Formula & Space group & Case & Theory & Remark & Ionization energy [eV] \\
\hline
dilithium selenide (Li$_2$Se) & Pnma & (011) surface plane & ML-r²SCAN+rVV10 & - & 4.67 \\
schafarzikite (FeSb$_2$O$_4$) & - & (110) surface plane & ML-r2SCAN & - & 4.30 \\
Mg2Hf3O8 & P4332 & (100) surface & ML-r2SCAN & - & 6.09 \\
Al$_3$SiCN$_3$(12$\bar{1}$) slab & Pm & - & ML-r2SCAN & - & 5.16 \\
ordered Cs$_2$HfTe$_{0.5}$Se$_{0.5}$S$_2$(001) surface & P-1 & - & ML-r²SCAN+rVV10 & - & 4.00 \\
BaW$_3$O$_{10}$(100) slab & P2$_1$/c & - & ML-r²SCAN+D4 & - & 7.56 \\
C$_6$H$_8$MnO$_4$S$_2$(001) slab & P2$_1$2$_1$2 & - & ML-r2SCAN & - & 4.60 \\
ZnPdF$_6$(01$\bar{1}$2) slab & R$\bar{3}$ & - & ML-r²SCAN+rVV10 & - & 9.54 \\
O$_2$Se$_3$Br(01$\bar{1}$) slab & P$\bar{1}$ & - & ML-r²SCAN+rVV10 & - & 6.15 \\
MgSc$_2$SiN$_4$(001) slab & P2$_1$/m & - & ML-r2SCAN & - & 4.49 \\
Nb$_6$Si$_2$O$_{11}$(0001) slab & P$\bar{3}$m1 & - & ML-r2SCAN & - & 5.56 \\
Rb$_2$Mg$_5$Si$_2$As$_8$(01$\bar{1}$4) slab & P3m1 & - & ML-r2SCAN & - & 3.85 \\
La$_3$Sb$_5$S$_3$Se$_9$(001) slab & P2$_1$/m & - & ML-r²SCAN+rVV10 & - & 5.75 \\
Tl$_3$MnBr$_5$(10$\bar{1}$) slab & C2/m & - & ML-r²SCAN+rVV10 & - & 5.81 \\
CdMnSiO4 & Imma & (011) surface & ML-r²SCAN+U+rVV10 & - & 4.22 \\
Er$_3$InS$_6$(010) slab & Pnnm & - & ML-r2SCAN & 4f levels left out & 5.96 \\
NiNb2O6 & P321 & (10-10) surface & ML-r²SCAN+U+rVV10 & - & 7.57 \\
C$_2$H$_{11}$N$_9$O$_8$(13$\bar{3}$) slab & Cc & - & ML-r2SCAN & - & 6.75 \\
Ca2LaSn2Ge2N5 & Pnma & (100) surface & ML-r2SCAN & - & 4.07 \\
Mg$_2$ZnIn$_2$S$_5$(011) slab & C222 & - & ML-r²SCAN+rVV10 & - & 5.68 \\
BiCa2O2(VO4) & Pnma & (301) surface & ML-r2SCAN & - & 5.40 \\
SrMg$_2$O$_3$(001) slab & Immm & - & ML-r2SCAN & - & 4.11 \\
disodium selenate (Na$_2$SeO$_4$) & Fddd & (111) surface plane & ML-r2SCAN & - & 6.11 \\
GeAs$_2$O$_5$(001) slab & P2$_1$ & - & ML-r2SCAN & - & 6.39 \\
K$_2$NbPoSbRu(111) slab & F$\bar{4}$3m & - & ML-r²SCAN+rVV10 & - & 2.70 \\
CsScO2 & P63/mmc & (11-20) surface & ML-PBEsol & - & 3.22 \\
La$_3$WO$_6$Br$_3$(10$\bar{1}$0) slab & P6$_3$/m & - & ML-r²SCAN+rVV10 & - & 6.83 \\
C-type lutetium disilicate(110) slab & - & - & ML-r2SCAN & - & 6.91 \\
K4SrI6 & R-3c & (10-14) surface & ML-r²SCAN+rVV10 & - & 5.84 \\
NaLaS2 & R-3m & (0001) surface & ML-r²SCAN+rVV10 & - & 4.24 \\
HgGeSe3 & P-31m & (0001) surface & ML-r²SCAN+rVV10 & - & 5.90 \\
LuBeAsTe(11$\bar{2}$0) slab & P3m1 & - & ML-r²SCAN+rVV10 & - & 4.85 \\